These calculated values have been blurred a little, so none is exact.

Going by approximate HSE06 (Ansatz, on a learned potential's structure, mesh ang: 24), the ΔE_seg per defect for Ir Σ11(113) with H_i at GB site 1 should be -0.31 eV.
For the Ge/Si(111) heterojunction, the ΔE_c (Ge relative to Si) at the approximate r2SCAN level of theory is 0.20 eV.
Applied to La migration by the interstitial mechanism in HfO2 (Pca21, polar orthorhombic, charge +3) (remark: In r2SCAN a form with the displaced host atom further from the guest, or the host further rearranged, lies up to 0.3 eV below the lowest compact form; The r2SCAN search in 96 sites also met a path whose top is at only about 2.9 eV), approximate r2SCAN gives the [0 0 1] migration barrier as about 3.32 eV.
Question: For a bilayer with PtSSe on top of Mo₀.₂₅W₀.₇₅Se₂ (remark: this method failed a lab check: barrier for holes), what is the ΔE_v (Mo₀.₂₅W₀.₇₅Se₂ relative to PtSSe) in approximate r2SCAN+rVV10 with HSE06 band edges? Answer: 0.75 eV.
For reference, the approximate HSE06 trap level E_t − E_v (−2/−1) for the C-Hf pair (C_O–Hf_Si) in low quartz (SiO₂) (remark: C_O–Hf_Si(-1) has rearranged away from the named sites; C_O–Hf_Si(-2) has rearranged away from the named sites) is about 5.19 eV.
Checked the approximate HSE06 metastable trap depth E_c − E_t (+1/+2) for the Hf-H pair (Hf_Al–Hᵢ) in w-AlN and got 2.45 eV.
Modelling Be on Si's site next to Cl on C's site in 4H-SiC (P63mc) with approximate HSE06, one finds that the binding energy of the complex (neutral defects, positive = bound) is 6.79 eV.
